At the ML-DFT-r2SCAN level, Al3Rh2Nb (space group P4/mmm) shows a reflectance (λ = 450 nm) of 48 %.

According to ML-DFT-r2SCAN, Hf2TiNiPd3As4 (space group Pm) has a resistivity–mean free path product along the worst axis of 255 ×10⁻¹⁶ Ω m².

According to ML-DFT-HSE06, La2BaGeO5 (space group P4/mbm) has a reflectivity below the band gap of 0.13.

At the ML-DFT-r2SCAN level, LaCuHf2 (space group P4/mmm) shows a resistivity–mean free path product (ρλ) of 14 ×10⁻¹⁶ Ω m².